{"formula": "(010)-oriented Sr₃ScCO₃F₇ surface", "sg": "Cmcm, no. 63", "case": "from the bulk band edges", "xc": "ML-HSE06", "ionization potential [eV]": 8.31}
{"formula": "ScWN3", "sg": "C2/c", "case": "(010) surface, from the bulk band edges", "xc": "ML-r2SCAN", "ionization potential [eV]": 6.05}